Within ML-r2SCAN, MoB deposited on GaP (001) is found to have a specific interface energy γ_i of 1.78 J/m^2.

Within ML-r2SCAN, YIr2 deposited on BP (110) is found to have a specific interface energy γ_i of 1.30 J/m^2.

HfC deposited on AlAs (001) was studied in ML-r2SCAN, where its specific interface energy γ_i equals 1.11 J/m^2.

Ti deposited on InAlAs2 (001) was studied in ML-r2SCAN, where its specific interface energy γ_i equals -0.72 J/m^2.